Surrogate-model predictions

Q: What does ML-estimated HSE06 give for a W dopant on a Zn site neighboring a F dopant on a Te site in ZnTe?
A: The binding energy of the complex (F_{Te}^1+ + W_{Zn}^2+ → (F_{Te}–W_{Zn})^3+, positive if bound) is -0.29 eV.

Task: estimate the ML-predicted HSE06 result for Be on Zr's site next to interstitial Ni in monoclinic ZrO2 (space group P21/c).
Answer: binding energy of the complex (Be_{Zr}^0 + Ni_{i}^2+ → (Be_{Zr}–Ni_{i})^2+, positive if bound) 1.85 eV

Q: What does surrogate HSE06 give for Y on Si's site next to interstitial Cu in alpha-quartz SiO2 (space group P3221)?
A: The binding energy of the complex (Y_{Si}^0 + Cu_{i}^2+ → (Y_{Si}–Cu_{i})^2+, positive if bound) is 1.32 eV.

Task: estimate the ML-HSE06 result for Se on N's site next to Ta on Ga's site in wurtzite GaN (space group P63mc).
Answer: binding energy of the complex (EF at the CBM, positive if bound) 0.42 eV

Q: What does ML-HSE06 give for a Cl dopant on a Si site neighboring a Cl dopant on a C site in 3C-SiC (space group No. 216)?
A: The binding energy of the complex (neutral defects, positive if bound) is 3.13 eV.

Task: estimate the ML-estimated HSE06 result for Be on Ca's site next to Mg on Ca's site in CaF2 (space group Fm-3m).
Answer: binding energy of the complex (Be_{Ca}^0 + Mg_{Ca}^0 → (Be_{Ca}–Mg_{Ca})^0, positive if bound) 0.26 eV

Task: estimate the surrogate HSE06 result for N in an interstitial position neighboring a B dopant on an In site in CuAu-I ordered In0.5Ga0.5As (space group No. 115) (ordered alloy).
Answer: binding energy of the complex (EF at the VBM, positive if bound) 0.74 eV

Q: What does ML-predicted HSE06 give for vanadium in an interstitial position neighboring a Nb dopant on a Zn site in ZnO?
A: The binding energy of the complex (Nb_{Zn}^3+ + vanadium_{i}^3+ → (Nb_{Zn}–vanadium_{i})^6+, positive if bound) is -2.83 eV.